Output of a DFT surrogate for real and hypothetical materials

Crystal & Space group & Functional & Electronic permittivity \\
\hline
NiKF₃ & #221 & ML-DFT-HSE06 & 2.30 \\